Compound  Space group  Theory  Remark  Result
P-421m BaSe3(100) on Pm-3m SrTiO3(100)  -  ML-r2SCAN+rVV10 with HSE06 band edges  -  valence band discontinuity ΔEv (positive if higher in BaSe3) 1.67 eV
GaS(0001) (P63/mmc) covered by WSe2(0001) (P63/mmc)  -  ML-r2SCAN+rVV10  this method failed a lab check  work of interfacial separation 0.27 J/m²
MgSnAsP(103) surface  No. 24  ML-r2SCAN+rVV10  -  surface energy 0.89 J/m²
MgMnO3  No. 161  ML-HSE06  -  predicted band gap 2.89 eV
Al0.1875In0.8125As/AlAs heterostructure, (001) orientation, at the in-plane lattice constant of GaAs0.125Sb0.875  -  ML-HSE06 + spin-orbit coupling  this method failed a lab check  conduction band discontinuity ΔEc (positive if higher in AlAs) 0.55 eV
MgGeS3  No. 14  ML-r2SCAN+rVV10  -  hole eff. mass 1.83 m0
NaSbO3/LaSc0.25Ga0.75O3 heterostructure, (001) orientation, at the in-plane lattice constant of LaGa0.75Sc0.25O3  -  an ML model of a dielectric-dependent hybrid + spin-orbit coupling  this method failed a lab check  valence band discontinuity ΔEv (positive if higher in NaSbO3) -0.71 eV
Ag0.5K0.5TaO3/BaGe0.75Hf0.25O3 heterostructure, (001) orientation, at the in-plane lattice constant of NdGaO3  -  an ML model of a dielectric-dependent hybrid + spin-orbit coupling  this method failed a lab check  conduction band discontinuity ΔEc (positive if higher in BaHf0.25Ge0.75O3) 0.14 eV